Surrogate-model predictions

{"formula": "alpha-Al2O3", "sg": "R-3c, rhombohedral", "case": "Nb_{Al}–Mg_{Al} center", "xc": "surrogate HSE06 hybrid DFT", "remark": "shallow levels aren't counted", "(+/0) charge transition level below the CBM [eV]": 3.91}